{"compound": "monoclinic Ga2N4Sr3", "space_group": "C2/m", "method": "ML-r²SCAN", "birefringence Δn": 0.231}